Machine-learning estimates (not calculations).

crystal & symmetry & case & theory & remark & result \\
\hline
Cu$_3$In$_2$AlTe$_6$ & #122 & Au interstitial & an ML model of the study of a defect (r2SCAN+rVV10, against HSE06's band edges) & further charges may be stable & ΔE$_f$ of the defect at midgap under optimal growth conditions for its formation 1.42 eV \\
Rh$_2$Zn & #71 & - & ML-r²SCAN & - & modulus of rigidity (G) 91 GPa \\
YPt3 on c-BN(110) & - & - & ML-r2SCAN with HSE06 band edges & this method failed a lab check & electron barrier height 2.63 eV \\
PbHf2O6 & Cmc21 & Pb vacancy & ML-HSE & further charges may be stable & acceptor ionization energy (0/1-) 1.68 eV \\
a-Si$_{0.52}$Te$_{0.48}$ & - & - & ML-r2SCAN with HSE06's shift & a learned potential made the glass; this method failed a lab check & estimated Tauc band gap 1.12 eV \\
CrNi2Ga2 & Cmmm & - & ML-r²SCAN & - & modulus of rigidity (G) 64 GPa \\
NiZr$_4$Ir$_5$(210) slab & #123 & - & ML-r²SCAN & - & E$_{surf}$ 2.10 J/m2 \\
ordered La$_3$GaSi$_{0.25}$Ge$_{2.75}$(001) slab & #10 & - & an ML model of the study of adsorption in HSE06 (starting from r2SCAN's structures) & - & E$_{ads}$(S) from HSE06 -2.07 eV \\
Mn$_2$GaCrO$_6$ & #1 & - & ML-r2SCAN+U & - & formation energy -2.11 eV/atom \\
Zr4ZnGa10Al & P-1 & (001) surface & ML-r2SCAN+rVV10 & - & electron work function 4.18 eV \\
Mg$_6$Ta$_4$V$_2$S$_{21}$ & #2 & temperature: 300 K & ML-r²SCAN & - & monoisotopic lattice thermal conductivity 1.88 W m-1 K-1 \\
Zn(NO$_3$)$_2$ & #122 & - & ML-r2SCAN+U+rVV10 & - & formation energy -0.59 eV/atom \\
PbF4 & C2/c & - & ML-r2SCAN+rVV10 & - & modulus of rigidity (G) 23.6 GPa \\
Sr$_3$Te$_2$S & #164 & temperature: 300 K & ML-r2SCAN+rVV10 & - & monoisotopic lattice thermal conductivity 4.8 W m-1 K-1 \\
a-SiMgLaO$_x$N$_y$ (Si:Mg:La = 68:28:4, O:N = 72:28) & - & - & ML-r²SCAN & a learned potential made the glass & formation energy -2.38 eV/atom \\
Zr-terminated orthorhombic perovskite-type CaZrO$_3$(010)/Re(0001) interface & - & - & ML-r2SCAN+rVV10 with HSE06 band edges & - & electron barrier height 2.17 eV \\